Machine-learning estimates, not calculations

compound	functional	work of separation W_sep [J/m2]
Fm-3m Al(111) on C2/m Nb2Se(100)	ML-estimated r2SCAN+rVV10	1.9
ScF₃(100)/InP(110)	ML-estimated r2SCAN+rVV10	0.7